Estimated by a model fitted to DFT

With estimated r2SCAN+rVV10, we obtain for Bi(0001) on VC(110) (rock salt type) (remark: this method has passed no lab check, and failed one on pairs that react) a reversible work per unit area to separate the interface into two free surfaces of 1.4 J/m^2. Calculations on NaH(100) with a Ni$_3$Si(100) overlayer with estimated r2SCAN+rVV10 (remark: this method failed a lab check: work of separation) yield a work per unit area to separate the interface into two free surfaces of 1.47 J/m^2. With estimated r2SCAN+rVV10, we obtain for cubic ZrO$_2$(111) with a Be(10$\bar{1}$0) overlayer (remark: this method failed a lab check: work of separation) a work per unit area to separate the interface into two free surfaces of 1.02 J/m^2. With estimated r2SCAN+rVV10, we obtain for Nb$_3$Sn(110) with an Ir$_2$P(110) overlayer a work per unit area to separate the interface into two free surfaces of 5.17 J/m^2. Calculations on RuO$_2$(100) with an YH$_2$(111) overlayer with estimated r2SCAN+rVV10 yield a work per unit area to separate the interface into two free surfaces of 4.27 J/m^2. Calculations on Pm-3m NdCd(111) on Pm-3m MgAu(100) with estimated r2SCAN+rVV10 yield a work per unit area to separate the interface into two free surfaces of 2.24 J/m^2. Calculations on GaSb (111)B (F-43m) on top of RbLaS2 (0001) (R-3m) with estimated r2SCAN+rVV10 yield a work per unit area to separate the interface into two free surfaces of 0.47 J/m^2. With estimated r2SCAN+rVV10, we obtain for P6422 TaSi2(0001) on Fddd TiSi2(010) a work per unit area to separate the interface into two free surfaces of 4.22 J/m^2. Calculations on Ru$_2$Si(001) with a tetragonal MoO$_2$(100) overlayer with estimated r2SCAN+rVV10 yield a work per unit area to separate the interface into two free surfaces of 1.68 J/m^2. Calculations on PtTe(0001) with a TiAlN$_2$(001) [rock salt (100)] overlayer with estimated r2SCAN+rVV10 yield a work per unit area to separate the interface into two free surfaces of 1.48 J/m^2. With estimated r2SCAN+rVV10, we obtain for Er(0001) with a Pd$_4$Se(001) overlayer a work per unit area to separate the interface into two free surfaces of 4.55 J/m^2. Calculations on Ni$_3$C(01$\bar{1}$2) with a Pt$_2$Ge(10$\bar{1}$0) overlayer with estimated r2SCAN+rVV10 yield a work per unit area to separate the interface into two free surfaces of 3.84 J/m^2.